According to ML-HSE06 + spin-orbit coupling, the Zn0.25Cd0.75Se/Al0.5625Ga0.4375As0.375Sb0.625 heterojunction, coherently strained to (001)-oriented In0.1875Al0.8125Sb (remark: this method failed a lab check) has a VBM of the first layer relative to the second layer of -1.03 eV.

According to ML-HSE06 + spin-orbit coupling, the Zn0.4375Cd0.5625Se/AlAs0.125Sb0.875 heterojunction, coherently strained to (001)-oriented InAs0.875P0.125 (remark: this method failed a lab check) has a VBM of the first layer relative to the second layer of -1.04 eV.

According to ML-HSE06 + spin-orbit coupling, the In0.25Ga0.75As0.4375P0.5625/InP0.5Sb0.5 heterojunction, coherently strained to (001)-oriented In0.25Al0.75As (remark: this method failed a lab check) has a VBM of the first layer relative to the second layer of -0.76 eV.

According to ML-HSE06 + spin-orbit coupling, the Al0.8125Ga0.1875As0.5Sb0.5/InP heterojunction, coherently strained to (001)-oriented Al0.625Ga0.375As (remark: this method failed a lab check) has a VBM of the first layer relative to the second layer of 0.59 eV.

According to ML-HSE06 + spin-orbit coupling, the InAs0.3125Sb0.6875/AlSb heterojunction, coherently strained to (110)-oriented AlSb (remark: this method failed a lab check) has a VBM of the first layer relative to the second layer of 0.51 eV.

At the ML-HSE06 + spin-orbit coupling level, the InAs0.75Sb0.25/In0.25Al0.5625Ga0.1875As0.5Sb0.5 heterojunction, coherently strained to (001)-oriented AlP0.1875Sb0.8125 (remark: this method failed a lab check) shows a VBM of the first layer relative to the second layer of 0.22 eV.

At the ML-HSE06 + spin-orbit coupling level, the In0.5Al0.125Ga0.375As/AlP0.4375Sb0.5625 heterojunction, coherently strained to (001)-oriented In0.5Al0.5As (remark: this method failed a lab check) shows a VBM of the first layer relative to the second layer of -0.01 eV.

At the ML-HSE06 + spin-orbit coupling level, the Al0.5625Ga0.4375As0.75P0.25/GaAs heterojunction, coherently strained to (001)-oriented InP0.875Sb0.125 (remark: this method failed a lab check) shows a VBM of the first layer relative to the second layer of -0.35 eV.

At the ML-HSE06 + spin-orbit coupling level, the InAs/Cd0.75Mg0.25S0.5Se0.5 heterojunction, coherently strained to (110)-oriented In0.9375Al0.0625As (remark: this method failed a lab check) shows a VBM of the first layer relative to the second layer of 1.23 eV.

At the ML-HSE06 + spin-orbit coupling level, In0.1875Ga0.8125As0.6875P0.3125/Al0.5625Ga0.4375As on AlAs(001) (remark: this method failed a lab check) shows a VBM of the first layer relative to the second layer of 0.23 eV.

At the ML-HSE06 + spin-orbit coupling level, Hg0.125Zn0.4375Cd0.4375S0.4375Te0.5625/ZnTe on InSb(110) (remark: this method failed a lab check) shows a VBM of the first layer relative to the second layer of -0.17 eV.

At the ML-HSE06 + spin-orbit coupling level, the Si0.15625Ge0.84375/Si0.375Ge0.625 heterojunction, coherently strained to (110)-oriented In0.35Ga0.65As (remark: this method failed a lab check) shows a VBM of the first layer relative to the second layer of 0.14 eV.

At the ML-HSE06 + spin-orbit coupling level, the Al0.4375Ga0.5625As/GaP heterojunction, coherently strained to (001)-oriented GaAs (remark: this method failed a lab check) shows a VBM of the first layer relative to the second layer of 0.03 eV.

According to ML-HSE06 + spin-orbit coupling, the Si/Hg0.125Cd0.8125Mg0.0625S0.9375Se0.0625 heterojunction, coherently strained to (110)-oriented GaAs (remark: this method failed a lab check) has a VBM of the first layer relative to the second layer of 1.10 eV.

According to ML-HSE06 + spin-orbit coupling, the MgS/In0.25Al0.25Ga0.5As0.0625P0.9375 heterojunction, coherently strained to (001)-oriented GaAs (remark: this method failed a lab check) has a VBM of the first layer relative to the second layer of -2.06 eV.

According to ML-HSE06 + spin-orbit coupling, the In0.1875Al0.125Ga0.6875P/AlP heterojunction, coherently strained to (001)-oriented InAs (remark: this method failed a lab check) has a VBM of the first layer relative to the second layer of 0.38 eV.